{"formula": "Ac₂ZnTiO₆", "sg": "R3̄", "xc": "ML-r²SCAN shifted to the HSE06 gap", "refractive index at 589 nm (along c)": 2.17}
{"formula": "La₂As₄O₉", "sg": "P1̄", "xc": "ML-r²SCAN shifted to the HSE06 gap", "birefringence at long wavelengths": 0.065}
{"formula": "Fe₂O₂IBr", "sg": "P4mm", "xc": "ML-r²SCAN+rVV10", "hole mass (in the ab plane) [m_e]": 0.54}
{"formula": "IrSiRh", "sg": "Pnma", "xc": "ML-DFT-r2SCAN", "largest atomic moment [μB]": 0.247}